Crystal & Symmetry & Theory & Electronic polarizability [Å³ per formula unit] \\
\hline
Fe3O3N & #62 & ML-r²SCAN & 11.9 \\
AgMgTlS3 & #8 & ML-HSE & 22.0 \\
Th3Al4H6N8 & #51 & ML-r²SCAN & 34.0 \\
Ge4Mo2N9 & C2/c & ML-r2SCAN+U and HSE06 & 29.9 \\
Fr14Ga2Cu2Te8S9 & P41 & ML-r2SCAN and r2SCAN+rVV10 & 85 \\
Zr3MoN6 & #36 & ML-HSE & 21.0 \\
NiCa6ZnO8 & #123 & ML-HSE & 23.3 \\
GeSeS & C2/m & ML-HSE & 11.1 \\
C6H6Cu2S6 & #12 & ML-r2SCAN and r2SCAN+rVV10 & 21.1 \\
Ba2CSnO6 & #225 & ML-r²SCAN & 15.3 \\
Pm2GeO5 & #14 & ML-r²SCAN & 13.1 \\
LiNdO2 & #143 & ML-HSE & 5.94 \\